Estimated by a model fitted to DFT

When GeSe (001) on a ZnSb (100) substrate is calculated with surrogate r2SCAN+rVV10, the work of separation is 0.31 J/m².
When Pm-3m SrHg(100) on I4/mmm MoSi2(001) is calculated with surrogate r2SCAN+rVV10, the work of separation is 2.02 J/m².
We ran surrogate r2SCAN+rVV10 on LuPd (100) on a ZrW2 (100) substrate and found that its work of separation is 3.8 J/m².
We ran surrogate r2SCAN+rVV10 on R-3c Ni3C(10-14) on Fm-3m SrTe(100) (remark: this method failed a lab check: work of separation) and found that its work of separation is 1.6 J/m².
We ran surrogate r2SCAN+rVV10 on In (101) on a Cu3Au (110) substrate and found that its work of separation is 2.21 J/m².
We ran surrogate r2SCAN+rVV10 on BaO (100) on a ZnTe (100) substrate and found that its work of separation is 0.73 J/m².
When a Cu (111) coating on InTaO4 (−111) is calculated with surrogate r2SCAN+rVV10 (remark: this method failed a lab check: a work of adhesion's change between two substrates), the work of separation is 1.11 J/m².
When CsS (101) on a ZrOS (110) substrate is calculated with surrogate r2SCAN+rVV10, the work of separation is 0.4 J/m².
When TiAlN2 (001) [rock salt (100)] on a TbTe (100) substrate is calculated with surrogate r2SCAN+rVV10, the work of separation is 1.14 J/m².
We ran surrogate r2SCAN+rVV10 on P63/mmc Ti3AlC2(0001) on P4/mmm FePt(001) and found that its work of separation is 4.84 J/m².
When TaGe2 (0001) on a TiN (100) substrate is calculated with surrogate r2SCAN+rVV10, the work of separation is 1.86 J/m².
When Cmc21 Si2N2O(100) on P21 Te2O5(001) is calculated with surrogate r2SCAN+rVV10, the work of separation is 3.44 J/m².